Calculated results with some random noise added

Formula  Symmetry  Case  Functional  Binding energy (positive if they attract) (Ga_Mg(+1) + Ti_Mg(0) → Ga_Mg–Ti_Mg(+1)) [eV]
MgO  Fm-3m  Ga_Mg-Ti_Mg pair  approximate HSE06  -0.01